Estimates, from a fitted model

# ML-estimated c lattice parameter [Å]; ML-estimated average volume per atom [Å³]; ML-estimated melting temperature T_m [K]; ML-estimated thermal conductivity [W/mK]; ML-estimated formation enthalpy [eV per atom]
yttrium silver oxide YAgO2 [R-3m, No. 166] = 19.04, 16.33, 2056, 6.8, -2.53
V2Ge0.84P0.16C [P6_3/mmc, No. 194] = 14.54, 11.66, 2060, 21, -0.54
TmRh2Sn2 intermetallic [I4/mmm, No. 139] = 10.59, 19.54, 1745, 20, -0.79
Yb7F12I2 [P-6, No. 174] = 6.41, 16.90, 1497, 1.5, -3.74
SrCrTiAs3O12 [R-3, No. 148] = 16.95, 13.29, 1375, 2.2, -2.16
HfMnSn intermetallic [P-62m, No. 189] = 4.407, 18.56, 1648, 5.3, -0.37
Sm0.1Sr0.9AlSb [P-6m2] = 10.17, 28.9, 1420, 1.6, -0.70
AsLa6O12 [R-3, No. 148] = 12.32, 15.96, 2213, 2.4, -3.43
Dy2CS [P6_3/mmc, No. 194] = 13.60, 18.86, 2669, 11, -1.56
Mo0.97Nb0.03Se2 [P63/mmc] = 14.57, 20.1, 1531, 26, -0.80
Zr26In9Pd8 [P4/mbm] = 4.427, 21.1, 1647, 9, -0.53
Zr2GaC [P63/mmc] = 15.24, 16.65, 2168, 25, -0.86
K14Cr2N8O [P-3, No. 147] = 8.21, 21.7, 879, 1.7, -0.45
Ni2Pr3Sb3O14 [R-3m, No. 166] = 15.65, 12.40, 1924, 2.8, -2.39
Zr2Fe3Ru [P63/mmc] = 7.70, 15.14, 1909, 13, -0.32
As3Al9Si [P6_3/mmc, No. 194] = 9.18, 19.46, 1081, 10, -0.23
barium silver phosphide BaAg8P4 [I4/m, No. 87] = 5.87, 19.34, 1193, 6.9, -0.21
NaSn2As3O12 [R-3c, No. 167] = 15.11, 13.92, 1397, 5.0, -1.70
PtIn3 [P42/mnm] = 7.32, 22.0, 943, 12, -0.42
Te6NiBr3 [R-3c, No. 167] = 12.44, 30.4, 686, 0.68, -0.28
sodium gadolinium telluride NaGdTe2 [R-3m, No. 166] = 22.22, 32.0, 1517, 1.4, -1.50
LaCd5 intermetallic [P6/mmm, No. 191] = 4.067, 24.0, 1074, 21, -0.27
chromium vanadium oxide Cr0.81V0.19O2 [P4_2/mnm, No. 136] = 5.25, 9.58, 1745, 5.6, -2.21
HfCaAsO [P4/nmm, No. 129] = 11.92, 18.03, 2106, 5.4, -2.30